ZnGa2AlAs4 (space group I-42m) | ML-DFT (r2SCAN) | density of states at the Fermi level: 0.34 per eV per atom
Np3CS3 (space group P21/m) | ML-DFT (r2SCAN) | density of states at the Fermi level: 0.25 per eV per atom
Ca2Pd2Ga3 (space group C2/m, monoclinic) | ML-DFT (r2SCAN) | density of states at the Fermi level: 0.36 per eV per atom
Ba3GaIn (space group Cmcm, orthorhombic) | ML-DFT (r2SCAN) | density of states at the Fermi level: 0.60 per eV per atom
Sr2Rh3CuGa4 (space group P-4m2, tetragonal) | ML-DFT (r2SCAN) | density of states at the Fermi level: 0.50 per eV per atom
BaCaAgIn2 (space group P3m1, trigonal) | ML-DFT (r2SCAN) | density of states at the Fermi level: 0.57 per eV per atom
In5Cu2Ga5 (space group C2/m, monoclinic) | ML-DFT (r2SCAN) | density of states at the Fermi level: 0.36 per eV per atom
Y2ScNi6B6C3 (space group P-62m) | ML-DFT (r2SCAN) | density of states at the Fermi level: 0.43 per eV per atom
Sc2Hf2Zr3 (space group C2/m, monoclinic) | ML-DFT (r2SCAN) | density of states at the Fermi level: 1.1 per eV per atom
Li4Zr2Sn8Bi4Au9 (space group Pnma) | ML-DFT (r2SCAN) | density of states at the Fermi level: 0.29 per eV per atom
Sr2Rh4AuSb3 (space group P-4m2, tetragonal) | ML-DFT (r2SCAN) | density of states at the Fermi level: 0.59 per eV per atom
Ta2V2In2N (space group C2/m, monoclinic) | ML-r2SCAN+rVV10 | density of states at the Fermi level: 0.45 per eV per atom